Estimates for ideal, clean interfaces

ML-r2SCAN+rVV10 gives CsCl-type TbZn (100) on tetragonal Co2B (110) an interfacial work of separation of 4.2 J m-2. ML-r2SCAN+rVV10 predicts that tetragonal TaAs (001) on trigonal ZrTe2 (0001) has an interfacial work of separation of 0.3 J m-2. ML-r2SCAN+rVV10 predicts that rhombohedral Ni3C (01-12) on cubic CoAl (110) has an interfacial work of separation of 4.3 J m-2. ML-r2SCAN+rVV10 predicts that cubic TmMg (100) on hexagonal Zr (10-11) has an interfacial work of separation of 2.6 J m-2. ML-r2SCAN+rVV10 predicts that trigonal AgScSe2 (10-12) on cubic NaCl (100) has an interfacial work of separation of 0.4 J m-2. ML-r2SCAN+rVV10 predicts that β-WP2 (010) on cubic ZrRu (111) has an interfacial work of separation of 3.5 J m-2. ML-r2SCAN+rVV10 predicts that Pd (001) on a Zr-terminated orthorhombic perovskite-type SrZrO3 (101) substrate (remark: this method failed a lab check: a work of adhesion's change between two substrates) has an interfacial work of separation of 1.5 J m-2. ML-r2SCAN+rVV10 predicts that cubic OsSi (100) on monoclinic Zn2V2O7 (110) has an interfacial work of separation of 1.6 J m-2. ML-r2SCAN+rVV10 gives Sb(0001) on ReO3(110) (rhenium trioxide structure) (remark: this method has passed no lab check, and failed one on pairs that react) an interfacial work of separation of 0.3 J m-2. ML-r2SCAN+rVV10 gives cubic Ir3Ge7 (100) on CsCl-type ThTe (100) an interfacial work of separation of 3.6 J m-2. ML-r2SCAN+rVV10 predicts that cubic SrMg (110) on tetragonal Sm2O2Te (103) (remark: this method failed a lab check: work of separation) has an interfacial work of separation of 1.1 J m-2. ML-r2SCAN+rVV10 predicts that P42/mnm ZnF2(110) on Fm-3m Mg2Ge(110) has an interfacial work of separation of 1.5 J m-2. ML-r2SCAN+rVV10 gives Pm-3n Cr3Si(111) on P42/mnm Ti2N(210) an interfacial work of separation of 4.8 J m-2. ML-r2SCAN+rVV10 predicts that C15 YNi2 (100) on tetragonal W5Si3 (100) has an interfacial work of separation of 3.1 J m-2. ML-r2SCAN+rVV10 predicts that hexagonal La (0001) on trigonal Sc2C (01-11) has an interfacial work of separation of 1.8 J m-2. ML-r2SCAN+rVV10 gives Fm-3m Pt(110) on Pnnm Ti2Se(100) an interfacial work of separation of 5.1 J m-2. ML-r2SCAN+rVV10 gives Ni (001) on a rock salt-type KBr (110) substrate (remark: this method failed a lab check: a work of adhesion's change between two substrates) an interfacial work of separation of 0.6 J m-2. ML-r2SCAN+rVV10 gives monoclinic TaS3 (10-1) on orthorhombic TiSi (110) an interfacial work of separation of 0.9 J m-2. ML-r2SCAN+rVV10 predicts that tetragonal BaNb4O6 (001) on fcc Pt (100) has an interfacial work of separation of 2.3 J m-2. ML-r2SCAN+rVV10 predicts that α-V3S (101) on CsCl-type PrCd (111) has an interfacial work of separation of 2.5 J m-2. ML-r2SCAN+rVV10 gives Fe (110) on a C (001) (diamond type) substrate (remark: this method failed its lab check) an interfacial work of separation of 3.7 J m-2. ML-r2SCAN+rVV10 gives cubic TiPtGe (110) on rhombohedral RbErS2 (10-14) an interfacial work of separation of 1.2 J m-2. ML-r2SCAN+rVV10 predicts that cubic ScAs (100) on rhombohedral KErS2 (10-14) (remark: this method failed a lab check: work of separation) has an interfacial work of separation of 0.5 J m-2. ML-r2SCAN+rVV10 gives hexagonal TaB2 (10-11) on hexagonal Y5Ge3 (10-10) an interfacial work of separation of 3.1 J m-2.